Estimated by a model fitted to DFT

We ran ML-predicted HSE06 on a complex of a B_Hf substitution and interstitial F in monoclinic HfO2 and found that its neutral complex dissociation energy is 1.84 eV.